Estimated by a model fitted to DFT

At the ML-r2SCAN+rVV10 level, a B$_{13}$C$_2$ (0001)/Na (111) stack shows a work of interfacial separation of 1.94 J m⁻².
At the ML-r2SCAN+rVV10 level, a CuBS$_2$ (110)/CaTiSiO$_5$ (100) stack shows a work of interfacial separation of 0.53 J m⁻².
At the ML-r2SCAN+rVV10 level, a Ti$_2$GaC (0001)/PdCu$_3$ (110) stack shows a work of interfacial separation of 4.25 J m⁻².
According to ML-r2SCAN+rVV10, a ZrPtGe (001)/NiTe$_2$ (0001) stack has a work of interfacial separation of 1.68 J m⁻².
According to ML-r2SCAN+rVV10, a SrZn$_2$P$_2$ (0001)/BeSe (111)A stack has a work of interfacial separation of 0.74 J m⁻².
According to ML-r2SCAN+rVV10, Im-3m V(111) on Pm-3n Nb3Au(100) has a work of interfacial separation of 4.55 J m⁻².
At the ML-r2SCAN+rVV10 level, a β-Co (110)/Ti$_9$Se$_2$ (100) stack shows a work of interfacial separation of 4.94 J m⁻².
At the ML-r2SCAN+rVV10 level, a NaBiO$_3$ (0001)/ZnPtF$_6$ (01$\bar{1}$2) stack shows a work of interfacial separation of 0.41 J m⁻².
According to ML-r2SCAN+rVV10, a LuNiSb (110)/KLaS$_2$ (0001) stack has a work of interfacial separation of 0.29 J m⁻².
At the ML-r2SCAN+rVV10 level, an YNi$_2$ (111)/IrF$_3$ (0001) stack (remark: this method failed a lab check: work of separation) shows a work of interfacial separation of 5.85 J m⁻².
According to ML-r2SCAN+rVV10, a Co$_2$AlSi$_2$ (0001)/GeSe (100) stack (remark: this method failed a lab check: work of separation) has a work of interfacial separation of 0.63 J m⁻².
According to ML-r2SCAN+rVV10, a Hf (10$\bar{1}$0)/NdS (100) stack has a work of interfacial separation of 1.82 J m⁻².
At the ML-r2SCAN+rVV10 level, a TiC (100)/Cu$_2$ZnGeTe$_4$ (001) stack (remark: this method failed a lab check: work of separation) shows a work of interfacial separation of 1.16 J m⁻².
According to ML-r2SCAN+rVV10, a TaO$_2$ (100)/HfH$_2$ (101) stack has a work of interfacial separation of 1.6 J m⁻².
At the ML-r2SCAN+rVV10 level, Pm-3m RuAl(100) on I4/mmm Hf3Te2(001) shows a work of interfacial separation of 2.04 J m⁻².
According to ML-r2SCAN+rVV10, a CoSi$_2$ (111)/LaCd (110) stack has a work of interfacial separation of 2.71 J m⁻².
According to ML-r2SCAN+rVV10, a MgCl$_2$ (0001)/HgCdTe$_2$ (112) [zincblende (110)] stack has a work of interfacial separation of 0.16 J m⁻².
At the ML-r2SCAN+rVV10 level, a Ba$_3$SnO (111)/TaS$_2$ (0001) stack shows a work of interfacial separation of 1.86 J m⁻².
At the ML-r2SCAN+rVV10 level, an A15 W (100)/CaMg$_2$N$_2$ (10$\bar{1}$1) stack (remark: this method failed a lab check: work of separation) shows a work of interfacial separation of 2.54 J m⁻².
According to ML-r2SCAN+rVV10, P21/m Nb2Se3(10-1) on Fm-3m KH(110) (remark: this method failed a lab check: work of separation) has a work of interfacial separation of 0.38 J m⁻².
At the ML-r2SCAN+rVV10 level, an AuZn (110)/Mo (111) stack shows a work of interfacial separation of 3.47 J m⁻².
According to ML-r2SCAN+rVV10, a Hf$_5$Al$_3$N (10$\bar{1}$0)/K$_2$Te (110) stack (remark: this method failed a lab check: work of separation) has a work of interfacial separation of 0.86 J m⁻².
According to ML-r2SCAN+rVV10, Pm-3m LaCd(110) on Fd-3m LaNi2(100) has a work of interfacial separation of 2.2 J m⁻².
At the ML-r2SCAN+rVV10 level, a Nb$_5$N$_6$ (0001)/Sb (0001) stack shows a work of interfacial separation of 1.47 J m⁻².
At the ML-r2SCAN+rVV10 level, a MgAu (111)/PrHg (111) stack shows a work of interfacial separation of 2.19 J m⁻².
At the ML-r2SCAN+rVV10 level, a PtCoO$_2$ (01$\bar{1}$2)/Cs (110) stack shows a work of interfacial separation of 1.07 J m⁻².
At the ML-r2SCAN+rVV10 level, a PtSb (10$\bar{1}$0)/tetragonal YSi$_2$ (001) stack shows a work of interfacial separation of 1.42 J m⁻².
According to ML-r2SCAN+rVV10, P-3m1 La2O3(01-11) on Fm-3m Cs2SnCl6(111) has a work of interfacial separation of 0.49 J m⁻².
According to ML-r2SCAN+rVV10, a TiAl$_3$ (001)/Ti$_6$Ge$_5$ (010) stack has a work of interfacial separation of 3.38 J m⁻².
According to ML-r2SCAN+rVV10, a Ti$_3$AlN (110)/Nb$_3$Al$_2$C (110) stack has a work of interfacial separation of 4.22 J m⁻².
According to ML-r2SCAN+rVV10, P42/mnm MoO2(100) on P63/mmc Ti3Al(10-10) has a work of interfacial separation of 4.42 J m⁻².
At the ML-r2SCAN+rVV10 level, R-3m Bi(01-15) on Cmc21 MoP2(010) shows a work of interfacial separation of 0.85 J m⁻².